Estimates, from a fitted model

Columns: ML-estimated T_m [K]; ML-estimated Debye temperature [kelvins]; ML-estimated enthalpy of formation [eV per atom]
HfCu, 1423 253 -0.19
ErCd$_{3}$Au$_{7}$, 1203 171 -0.37
OsF4, 590 223 -1.7
Br$_{6}$Cu$_{2}$Pd, 570 137 -0.47
Ba$_{3}$Sc$_{4}$O$_{9}$, 2234 451 -3.6
Ni$_{2}$P$_{7}$, 1161 519 -0.32
GdSb$_{2}$, 1492 211 -0.9
CoB$_{2}$, 1745 801 -0.19
H5P2C3BrO, 379 219 -0.18
GdSc$_{3}$Br$_{3}$Cl$_{9}$, 892 197 -2.4
CuGe$_{2}$, 744 321 0.02
BeAl$_{2}$S$_{4}$, 1445 531 -1.3
GeAu, 680 182 -0.01
KFePtI2Cl4, 662 134 -1.0
RbOK, 905 218 -1.2
CIO, 454 152 -0.39
BaPd, 1215 159 -0.58
Ni4B, 1436 448 -0.19
TaH$_{2}$P, 1045 390 -0.35
NaLiS, 1268 445 -1.4
iridium(III) iodide, 829 127 -0.22
HfIr$_{2}$Sn$_{2}$, 1888 229 -0.63
SnN, 1250 348 0.06
Ce$_{3}$AlCoS$_{7}$ [P6$_{3}$], 1730 281 -1.9
SrHg$_{2}$I$_{6}$, 640 101 -0.8
Sm$_{2}$Ge$_{2}$S$_{7}$, 1299 269 -1.3
Pr$_{26}$Sb$_{8}$Al$_{9}$, 1522 223 -0.74
Hf$_{4}$Ga$_{12}$Pt [Im-3m], 1363 304 -0.52
Lu5Sn4, 1768 219 -0.73
FeCl, 855 215 -0.8
KFeBr₄ (potassium iron bromide), 629 128 -1.2
SrPt4S, 1734 235 -0.63